At the ML-HSE06+D3 level, V$_\text{S}^{0}$ in WCoS$_4$ (#6) (S-rich) shows an E$_f$ of 1.86 eV.
According to ML-DFT-r2SCAN, Pa$_5$Sn$_4$ (#64) has a room-temperature resistivity of 102 μΩ-cm.
According to ML-r2SCAN with HSE06 band edges, V$_\text{Ba}$ in BaZnP$_2$O$_7$ (#2) (remark: further charges may be stable) has a (1+/0) thermodynamic transition level above the valence band edge of 0.51 eV.
At the ML-r2SCAN+rVV10 with HSE06 band edges level, a V(110) coating on SrO(001) (rock salt type) shows an n-type Schottky barrier height of 0.69 eV.
At the ML-r2SCANh level, Ba2Sn2Ti3GeO12 (R3m) shows an electronic dielectric constant of 5.14.
According to ML-DFT-r2SCAN, the InAs(001)/Be$_4$B interface has an interface energy of 1.29 J/m^2.
At the ML-DFT-r2SCAN level, Sr$_2$ScLuO$_5$ (#46) shows an estimated E$_g$ of 3.36 eV.
According to ML-DFT-r2SCAN, (Al$_2$O$_3$)$_{0.304}$(SiO$_2$)$_{0.519}$(Ta$_2$O$_5$)$_{0.178}$ glass (remark: a learned potential made the glass) has an estimated E$_{gap}$ (incl. tail states) of 3.79 eV.
According to ML-DFT-r2SCAN, Nb$_2$MnNi$_9$ (#123) has an intraband plasma frequency of 2.15 eV.
According to ML-r2SCAN+rVV10, TiW(111) [bcc (111)] covered by ScGe(010) (remark: this method failed a lab check) has a work of separation (WoS) of 3.44 J/m^2.
According to ML-DFT-r2SCAN, the (100) surface of BiPTe (#198) has an E$_{vac}$ − E$_{VBM}$ of 4.69 eV.
At the ML model of a learned potential level, Ge$_{12}$As$_7$Te$_{15}$Se$_{66}$ glass (at.%) shows a mass density (ρ) of 4.35 g cm⁻³.
At the ML-DFT-r2SCAN level, the (1-14) surface of Li$_7$AlTa$_2$O$_{10}$ (#2) shows an E$_{vac}$ − E$_{VBM}$ of 5.82 eV.
At the ML-r2SCAN with HSE06 band edges level, the O-terminated diamond(001)/HfRh$_3$ interface (remark: this method failed a lab check) shows an n-type Schottky barrier height of 3.30 eV.
At the ML-DFT-r2SCAN level, Rb6PrV2ZnBrO13 (P21) shows a heat of formation of -2.12 eV atom⁻¹.
According to ML-DFT-r2SCAN, La$_2$Si$_3$Al (#194) has a modulus of elasticity in shear of 45.4 GPa.